# Estimates from a network trained on simulations for materials that may not exist

SrPdPb₆ in P4/mmm, tetragonal was studied in ML-r2SCAN, where its bulk modulus B0 equals 46.6 GPa.

NaAl₂(CO₃)₃F in P6̄m2, hexagonal (T = 300 K) was studied in ML-r2SCAN, where its phonon thermal conductivity of the isotopically pure crystal equals 4.0 W/(m·K).